Estimated by a model fitted to DFT

HfZrO4 (Pc), tantalum on the hafnium site paired with titanium replacing a hafnium atom, an ordered alloy / ML-predicted HSE06 / binding energy (positive if they attract) (Ta_Hf(-3) + Ti_Hf(-2) → Ta_Hf–Ti_Hf(-5)): -0.62 eV
SiC, As_C–V_C pair in charge state -2, 4H / surrogate r2SCAN / migration barrier: 3.32 eV